These calculated values have been blurred a little, so none is exact

## beta-Ga2O3 in C2/m, C on O's site next to Li on Ga's site
approximate HSE06 results
remark: C_O–Li_Ga(-1) has rearranged away from the named sites
E<sub>bind</sub> (positive means attraction) for C<sub>O</sub><sup>•</sup> + Li<sub>Ga</sub>′′ → (C<sub>O</sub>–Li<sub>Ga</sub>)′: 1.55 eV

## α-Al<sub>2</sub>O<sub>3</sub> in #167, Li at the Al position
approximate HSE06 results
remark: the host may rearrange around Li_Al(+1)
(+/0) defect level above the top of the valence band: 0.6 eV

## m-HfO<sub>2</sub>, complex of Ca at the Hf position and an interstitial Li atom
approximate HSE06 results
remark: the host may rearrange around Ca_Hf–Li_i(+1); the host may rearrange around Ca_Hf(0)
E<sub>bind</sub> (positive means attraction) for Ca<sub>Hf</sub><sup>×</sup> + Li<sub>i</sub><sup>•</sup> → (Ca<sub>Hf</sub>–Li<sub>i</sub>)<sup>•</sup>: -0.16 eV

## AsGa, diffusion of interstitial Cl, singly positive
approximate r²SCAN results
3D migration barrier: 0.92 eV

## wurtzite GaN in P63mc, Ge on Ga's site next to interstitial N
approximate HSE06 results
E<sub>bind</sub> (positive means attraction) for Fermi level at the conduction band minimum: 1.04 eV